{"compound": "amorphous Ta0.38Ge0.49S0.13", "method": "ML-r2SCAN+rVV10", "remark": "a learned potential made the glass", "formation energy [eV/atom]": -0.2}
{"compound": "amorphous Ti64Si36 oxynitride with 25% N", "method": "ML-r2SCAN+rVV10", "remark": "a learned potential made the glass", "formation energy [eV/atom]": -2.7}